compound; symmetry; functional; predicted gap slope with log volume [eV]
Fe2Si2As3P; C2; ML-r²SCAN+rVV10; 0.5
BaGeF6; Fm-3m; ML-r2SCAN; -4.5
Ag2ZnSiO4; Pc; ML-r2SCAN; -0.6
TiMg4Ba2O7; P-4m2; ML-r2SCAN; -0.4